Machine-learning estimates for real and hypothetical materials

Formula	Space group	Theory	Result
Nb5Ni6Sn6	Cm	ML-r²SCAN, quasi-harmonic to first order	mean linear thermal expansion coefficient at 300 K from r2SCAN 8.0 10⁻⁶/K
Zr3O3N2	Fmm2, No. 42	ML-r²SCAN, quasi-harmonic to first order	mean linear thermal expansion coefficient at 300 K from r2SCAN 4.5 10⁻⁶/K
ordered Sr0.75Ca0.25O	Fm-3m, No. 225	ML-DFT (r2SCAN)	α_V/3 at 300 K 13.3 10⁻⁶/K
Ca4B6O13	Fm-3	ML-r²SCAN, quasi-harmonic to first order	mean linear thermal expansion coefficient at 300 K from r2SCAN 6.6 10⁻⁶/K
Ta2ZrMgO8	C2/c, No. 15	ML-r²SCAN+U	α_V/3 at 300 K 6.5 10⁻⁶/K
Ca2Ni6SiP	R-3m	ML-r²SCAN, quasi-harmonic to first order	mean linear thermal expansion coefficient at 300 K from r2SCAN 11.6 10⁻⁶/K
MoRe4C3	I4mm	ML-r²SCAN, quasi-harmonic to first order	mean linear thermal expansion coefficient at 300 K from r2SCAN 4.5 10⁻⁶/K
Au3Pd16GaCd12	Pmmm, No. 47	ML-DFT (r2SCAN)	α_V/3 at 300 K 14.9 10⁻⁶/K
table salt	Fm-3m, No. 225	ML-r²SCAN+rVV10, quasi-harmonic to first order	mean linear thermal expansion coefficient at 300 K from r2SCAN 34.2 10⁻⁶/K
SeLaAlO4	P2_12_12_1, No. 19	ML-r²SCAN, quasi-harmonic to first order	mean linear thermal expansion coefficient at 300 K from r2SCAN 8.1 10⁻⁶/K
Li2ZnCd3Cu3Te8	P4/nmm	ML-r²SCAN+rVV10, quasi-harmonic to first order	mean linear thermal expansion coefficient at 300 K from r2SCAN 10.2 10⁻⁶/K
TiLa2CaBa2O8	R-3, No. 148	ML-DFT (r2SCAN)	α_V/3 at 300 K 11.8 10⁻⁶/K